Estimated by a model fitted to DFT

{"formula": "4H-SiC", "sg": "P63mc", "case": "complex of the Ga-on-Si substitution and Co substituting for Si at nearest-neighbour separation", "xc": "ML-estimated HSE06", "pair binding energy (Co_Si(-1) + Ga_Si(-1) → Co_Si–Ga_Si(-2)) [eV]": -0.42}
{"formula": "wurtzite AlN", "sg": "P63mc", "case": "Cl_N-Zn_Al complex", "xc": "estimated HSE06", "binding energy in the neutral charge state [eV]": 5.15}
{"formula": "monoclinic HfO2", "case": "extra N atom between lattice sites adjacent to one Sn atom in place of a host Hf atom", "xc": "surrogate HSE06", "complex binding energy, Sn_Hf(0) + N_i(+2) → Sn_Hf–N_i(+2) [eV]": 0.3}
{"formula": "diamond cubic Si", "case": "complex of S substituting for Si and interstitial Be", "xc": "ML-estimated HSE06", "energy gain upon S_Si(0) + Be_i(0) → S_Si–Be_i(0) [eV]": 1.2}
{"formula": "sapphire (Al2O3)", "case": "germanium substituting for aluminum paired with an extra, interstitial carbon atom", "xc": "ML-predicted HSE06", "pair binding energy (Ge_Al(-1) + C_i(-2) → Ge_Al–C_i(-3)) [eV]": 0.64}
{"formula": "wurtzite GaN", "sg": "P63mc", "case": "P on Ga's site next to Sn on Ga's site", "xc": "estimated HSE06", "complex binding energy for total charge +1 [eV]": 0.45}
{"formula": "α-quartz SiO2", "case": "Al in place of one Si atom next to substitutional Si on the O sublattice", "xc": "ML-predicted HSE06", "binding energy (positive if they attract) (Fermi level at the conduction band's bottom) [eV]": -1.21}
{"formula": "wurtzite BeO", "case": "N occupying one O site as a nearest neighbour of the V_O defect", "xc": "estimated HSE06", "binding energy (positive if they attract) (between neutral defects) [eV]": 2.22}